Compound; Symmetry; Case; Functional; Remark; Result
junction between β-Al2O3 and β-(Al0.25Ga0.75)2O3, strained to β-Ga2O3 (010); -; -; an ML model of a dielectric-dependent hybrid with spin–orbit coupling; this method failed a lab check; conduction band offset E_c(second layer) − E_c(first layer) -1.52 eV
amorphous Sn0.85Si0.09Ga0.06O1.97; -; -; ML-r2SCAN+rVV10; a learned potential made the glass; material density 6.13 g cm⁻³
Zr (0001)/spinel-type MgGa2O4 (001) stack; -; -; ML-r2SCAN+rVV10 with HSE06 band edges; -; electron barrier height 0.65 eV
Ta2FeAl3(10-10) slab; #194; -; ML-DFT (r2SCAN); -; specific surface energy 2.20 J/m2
CuZn2TlSe4; I-42m; Cu and Zn on each other's sites, charge: 0; ML-DFT (r2SCAN); -; energy required to interchange two atoms on nearby lattice sites 0.13 eV
graphite/monolayer phosphorene junction; -; -; ML-r2SCAN+rVV10 with HSE06 band edges; this method failed a lab check; electron barrier height 0.74 eV
CdAl4P4Se; R3m; -; ML-DFT (r2SCAN); -; electronic contribution to the dielectric constant from r2SCAN 7.21
Rb2CuO2; Immm; -; ML-DFT (r2SCAN); -; hole effective mass m_h* 5.2 m₀
C15H15AsIrO3Si; #2; -; ML-r2SCAN+rVV10; -; hole effective mass m_h* 10.8 m₀
R-3m RbLaSe2 (10-11)/I222 Ag2BaSnS4 (001) interface; -; -; ML-r2SCAN+rVV10 with HSE06 band edges; -; valence band offset E_v(film) − E_v(substrate) -0.79 eV
junction between In0.5Al0.3125Ga0.1875P and AlP, strained to GaAs0.75P0.25 (001); -; -; ML-HSE06 with spin–orbit coupling; this method failed a lab check; valence band offset E_v(first layer) − E_v(second layer) 0.33 eV
Rb2Na3TlO4; #58; -; ML-DFT (r2SCAN); -; CBM effective mass 0.42 m₀
GaN with a Ga0.8Ho0.2O1.5 overlayer; -; -; ML-r2SCAN with hybrid band edges; "a learned potential made the glass; this method failed a lab check; 4f levels left out"; conduction band offset E_c(insulator) − E_c(semiconductor) 0.62 eV
Pt (111)/B-terminated aluminium diboride-type VB2 (0001) stack; -; -; ML-r2SCAN+rVV10; this method failed a lab check; work of separation 3.83 J/m2
Mg2HfO4; #12; substitutional chromium impurity at the hafnium site; ML-DD-RSH-CAM; further charges may be stable; (0/+) defect level above the top of the valence band 1.32 eV
GaAs0.4375Sb0.5625/GaP0.625Sb0.375 on Ge(110); -; -; ML-HSE06 with spin–orbit coupling; this method failed a lab check; valence band offset E_v(first layer) − E_v(second layer) 0.47 eV
amorphous SiAlTiOxNy (Si:Al:Ti = 63:23:14, O:N = 83:17); -; -; ML-r2SCAN+rVV10; a learned potential made the glass; formation energy -2.67 eV atom⁻¹
Sc2InTe; #166; -; ML-DFT (r2SCAN); -; room-temperature resistivity 32.7 μΩ·cm
Na3V5CrO13; #34; -; ML-hybrid DFT (HSE06); -; electronic contribution to the dielectric constant 4.36
Ag2SbBS4; #31; -; ML-DFT (r2SCAN); -; CBM effective mass 0.56 m₀
Fm-3m LiI (110)/Immm Rb2PtS2 (011) interface, lattice match 2; -; -; ML-r2SCAN+rVV10 with HSE06 band edges; -; valence band offset E_v(film) − E_v(substrate) -1.72 eV
Y6RuZn5; #65; -; ML-DFT (r2SCAN); -; ΔE_f -0.39 eV atom⁻¹
Mn12Rh3Pt; #47; -; ML-DFT (r2SCAN); -; ΔE_f -0.34 eV atom⁻¹
AgZn2GaSe4; #82; -; ML-HSE06+D3; -; estimated band gap 1.76 eV
Al14Zn2Fe18Co3; R-3m; (10-11) surface; an ML model of the study of adsorption in HSE06 (starting from r2SCAN+rVV10's structures); -; ΔE_C* (HSE06) 1.80 eV
ordered Sr0.5Ca0.5CO3(11-23) slab; #148; -; ML-DFT (r2SCAN); -; VBM depth below vacuum 5.93 eV
Li3Ag4CuCd4Si8S20; #82; -; ML-DFT (r2SCAN); -; electronic contribution to the dielectric constant from r2SCAN 5.58
MgGeI6; R-3; -; ML-DFT (r2SCAN); -; static dielectric constant κ 13.0
SbSiTe3; C2/m; -; ML-r2SCAN and r2SCAN+rVV10; -; static dielectric constant κ 34.0
Y2Fe8Co9; #191; -; ML-DFT-PBEsol; -; estimated band gap 0.00 eV
ZnY2CuO5(0 0 1) slab; #6; -; ML-DFT (r2SCAN); -; specific surface energy 1.10 J/m2
La6Y2TeO16; #111; -; ML-HSE06 with spin-orbit coupling where it matters, over all directions; -; CBM effective mass 1.05 m₀